At ambient conditions the ML-estimated band gap E_g of Zn₀.₄In₁.₆Te is 0.17 eV.
At ambient conditions the ML-estimated band gap E_g of Na1.75Li0.25S is 2.78 eV.
At ambient conditions the ML-estimated band gap E_g of InMg₂AgS₄ is 2.66 eV.
At ambient conditions the ML-estimated band gap E_g of GdBaBO₃F₂ is 6.41 eV.
At ambient conditions the ML-estimated band gap E_g of La3CCl5 is 0.86 eV.
At ambient conditions the ML-estimated band gap E_g of N₄Pt₃ is 0.96 eV.
At ambient conditions the ML-estimated band gap E_g of Cs₀.₄K₀.₆CeSe₂ is 2.72 eV.
At ambient conditions the ML-estimated band gap E_g of Na0.95Pt0.05InP2.04 is 1.27 eV.